In place of calculations or measurements, all entries below give a machine-learned model's estimate of what the named method would yield. Some random noise has been added.

Property: relaxed work of separation; system: ZrO2 (110) (polar orthorhombic hafnia type) coated with Ga (010), with S at 0.58 monolayer coverage at the boundary (remark: not checked against measurements); ML-DFT (r2SCAN) value: 1.1 J m-2.
According to ML-hybrid DFT (HSE06), the pairing energy for neutral pair from neutral constituents (energy cost of separating the pair) for Sr on Si's site next to interstitial Cu in 4H-SiC (P63mc) equals 2.89 eV.
With the ML-hybrid DFT (HSE06) functional, the binding energy (positive if they attract) (between neutral defects) for the Sn_{Si}–Sn_{Si} pair in zinc-blende SiGe (F-43m, No. 216, ordered alloy structure) works out to about 0.1 eV.
Note on the Ga-N pair (Ga_Si–N_Si) in diamond cubic silicon: complex binding energy (neutral pair from neutral constituents, > 0 is attractive) with ML-hybrid DFT (HSE06) is 2.12 eV.
The value we adopt for the ML-r2SCAN+rVV10 separation energy per unit area (after relaxation, impurity kept on the side that minimizes the energy) of anti-rutile-type Ti2N (101) covered first with C at a dose of 8.2e14 cm^-2 and then with Ag (001) (remark: this method has passed no lab check, and failed one on pairs that react) is 1.43 J m-2.
